Compound	Symmetry	Case	Method	Remark	Result
triclinic KZn2O2F	P-1	-	ML-r2SCANh	-	electronic part of the relative permittivity (ε_el) 2.8
Ga0.75Al0.25As/AlP0.8125As0.1875 interface (substrate: InP(001))	-	-	ML-HSE06 + SOC	this method failed a lab check	conduction band offset (AlAs0.1875P0.8125 relative to Al0.25Ga0.75As) -0.1 eV
a-(Al2O3)0.293(HfO2)0.443(Y2O3)0.136(SiO2)0.129	-	-	ML-r2SCAN+rVV10	a learned potential made the glass	modulus of elasticity in tension 132 GPa
a-Ge25Se67S8 (at.%)	-	-	ML-r2SCAN+rVV10	a learned potential made the glass	ρ 4.0 g/cm3
tetragonal CuAuAl2Te4	I-4	-	ML-r2SCAN and r2SCAN+rVV10	-	static relative permittivity 11
orthorhombic CsLi3Lu2O5	Cmcm	(001) facet	ML-r2SCAN	-	surface energy γ 0.6 J/m2
monoclinic Ag2ErSbBr6	C2	-	ML-PBEsol	-	ΔE_f -0.8 eV/atom
monoclinic HfO(CO3)	P2_1/c	-	ML-r2SCAN+rVV10	-	elastic shear modulus 63 GPa